A fitted model's guesses (not simulated directly)

| Compound | Space group | Theory | Static εr |
|---|---|---|---|
| Co3U2O8 | Pnnm | ML-r2SCAN+U and HSE06 | 14.4 |
| tricalcium uranate (Ca3UO6) | P21/c, no. 14 | ML-r²SCAN | 16.4 |
| chalcopyrite silver gallium telluride | - | ML-HSE06+D3 | 11.1 |
| Mn4Te3S | Pmn21, no. 31 | ML-r2SCANh | 8.7 |
| Se3Ge5As6 | R3, no. 146 | ML-r2SCANh | 10.8 |
| As4MgCr3O12 | P-1, no. 2 | ML-PBEsol+U | 9.3 |
| ZrSO | P1, no. 1 | ML-PBE0 | 17.5 |
| Si17B18 | Cm, no. 8 | ML-r²SCAN | 11.7 |
| IrSc2Sr3O9 | I4/mmm, no. 139 | ML-r2SCAN, with PBEsol+U's ε∞ | 38.7 |
| Be3Cd9Se8S4 | I-42m | ML-r²SCAN | 9.6 |
| NiZnLa2S5 | Ima2, no. 46 | ML-r2SCAN and r2SCAN+rVV10 | 19.1 |
| CaBaNF | R3m, no. 160 | ML-r²SCAN | 21.4 |
| BiSc4Sb3Se9S3 | Pc, no. 7 | ML-r2SCAN+rVV10 | 35.5 |
| Ba6HoScB6O18 | R-3, no. 148 | ML-r²SCAN | 11.9 |
| TiZn2Ge2O8 | Cmc21, no. 36 | ML-r2SCAN0 | 15.9 |
| Ga4Ca9Ba3Sb12 | C2/m, no. 12 | ML-r²SCAN | 21.1 |
| CrCa3I8O24 | P21, no. 4 | ML-r2SCAN and HSE06 | 9.4 |
| cuprite (cuprous oxide) | - | ML-r²SCAN | 9.1 |
| lanthanum cobaltite (LaCoO3) | Pnma, no. 62 | ML-r2SCAN+U | 28.0 |
| In2KCsSb8 | P2, no. 3 | ML-r2SCAN and r2SCAN+rVV10 | 13.4 |
| BaSbO2Cl | Cmcm, no. 63 | ML-r²SCAN | 11.0 |
| Fr2CsNaAg2Te3 | P-4 | ML-r2SCAN and r2SCAN+rVV10 | 9.2 |
| Pd2OF2 | P1, no. 1 | ML-r²SCAN | 10.7 |
| Ag8GeTe6 | Pmn21, no. 31 | ML-r²SCAN | 18.8 |